crystal & space group & case & functional & result \\
\hline
Sc2NSe(01-12) slab & R-3m, #166 & - & an ML model of the study of adsorption in HSE06 (starting from r2SCAN's structures) & CO adsorption energy (HSE06) -1.09 eV \\
La5Cu2Ge & I4/mcm & (101) surface & an ML model of the study of adsorption in HSE06 (starting from r2SCAN's structures) & oxygen adsorption energy calculated with the HSE06 hybrid functional -3.24 eV \\